Surrogate-model predictions

| formula | space group | system | method | remark | result |
|---|---|---|---|---|---|
| monoclinic ZrO2 | P21/c | Na on Zr's site next to a vacancy of Zr | surrogate DFT-HSE06 | - | binding energy (positive if they attract) (Fermi level at the host's own trapped hole's level) 0.64 eV |
| CuAu-type In0.5Ga0.5As | - | (Mn_In + Ga_i) complex, an ordered alloy | surrogate DFT-HSE06 | - | binding energy (positive if they attract) (Mn_In(-1) + Ga_i(+1) → Mn_In–Ga_i(0)) 1.04 eV |
| gallium antimonide | - | silicon substitutional on antimony next to the vanadium interstitial | surrogate DFT-HSE06 | - | binding energy (positive if they attract) (Fermi level at the conduction band's bottom) 0.34 eV |
| β-Si3N4 | P63/m | Ti on Si's site next to Zr on Si's site | ML-DFT-HSE06 | shallow levels aren't counted | transition level above valence band (-1/-2) 4.7 eV |
| hexagonal La2O3 | P-3m1 | Ge on La's site next to interstitial Cl | ML-predicted DFT-HSE06 | shallow levels aren't counted | transition level above valence band (+4/+3) 0.33 eV |
| germanium | - | (Fe_Ge + Li_i) complex | ML-estimated DFT-HSE06 | - | binding energy (positive if they attract) (Fermi level at the conduction band's bottom) 0.19 eV |
| α-quartz silica | P3221 | (S_O + Y_Si) complex | ML-predicted DFT-HSE06 | - | binding energy (positive if they attract) (Fermi level at the conduction band's bottom) 0.52 eV |
| aluminum nitride | - | (C_N + Fe_Al) complex | surrogate DFT-HSE06 | - | binding energy (positive if they attract) (C_N(0) + Fe_Al(0) → C_N–Fe_Al(0)) 0.88 eV |
| 3C-silicon carbide | - | Ti_i migration, charge state +2 | surrogate DFT-r2SCAN | - | migration barrier 2.63 eV |
| orthorhombic nickel monosilicide | - | silicon-vacancy-assisted migration of silicon-site chlorine | ML-DFT-r2SCAN | - | migration barrier 1.48 eV |
| SnO2 | P42/mnm | Ba migration by the interstitial mechanism, rutile, charge +2 | ML-predicted DFT-HSE06 | - | migration barrier 1.34 eV |
| wurtzite GaN | P63mc | Li on Ga's site next to Y on Ga's site | surrogate DFT-HSE06 | - | binding energy (positive if they attract) (Li_Ga(+1) + Y_Ga(0) → Li_Ga–Y_Ga(+1)) 0.41 eV |
| alpha-calcium fluoride | - | (Se_F + F_i) complex | estimated DFT-HSE06 | - | binding energy (positive if they attract) (between neutral defects) 3.5 eV |
| α-alumina | - | (Ge_Al + Sb_Al) complex | ML-predicted DFT-HSE06 | shallow levels aren't counted | transition level below conduction band (+1/-1) 2.66 eV |
| wurtzite beryllium oxide | - | oxygen-vacancy-assisted migration of oxygen-site fluorine, charge state +1 | estimated DFT-r2SCAN | - | migration barrier 4.68 eV |
| monoclinic hafnium oxide | - | (Al_Hf + O_Hf) complex | estimated DFT-HSE06 | - | binding energy (positive if they attract) (Fermi level at the conduction band's bottom) -0.03 eV |
| anatase titanium dioxide | - | titanium-vacancy-assisted migration of titanium-site yttrium, charge state -5 | ML-predicted DFT-r2SCAN | - | migration barrier 2.23 eV |
| zinc selenide | - | zinc-vacancy-assisted migration of zinc-site beryllium, charge state -2 | ML-DFT-r2SCAN | - | migration barrier 1.5 eV |
| rock-salt tantalum carbide | - | carbon-vacancy-assisted migration of carbon-site rhenium | estimated DFT-r2SCAN | - | migration barrier 4.31 eV |
| h-boron nitride | - | (Ga_N + Nb_B) complex | surrogate DFT-HSE06 | - | binding energy (positive if they attract) (Ga_N(+1) + Nb_B(+1) → Ga_N–Nb_B(+2)) 2.77 eV |
| ordered Hf0.5Zr0.5O2 | Pc | (Y_Hf + K_i) complex, an ordered alloy | surrogate DFT-HSE06 | - | binding energy (positive if they attract) (Fermi level at mid-gap) 0.25 eV |
| rhombohedral lanthanum aluminate | R-3c | (C_La + V_Al) complex | ML-predicted DFT-HSE06 | - | binding energy (positive if they attract) (Fermi level at the conduction band's bottom) -1.65 eV |
| cadmium telluride | - | (W_Cd + F_i) complex | surrogate DFT-HSE06 | shallow levels aren't counted | transition level above valence band (+1/0) 0.95 eV |
| gallium arsenide | - | (Cl_As + Cu_Ga) complex | ML-predicted DFT-HSE06 | - | binding energy (positive if they attract) (Fermi level at mid-gap) 1.81 eV |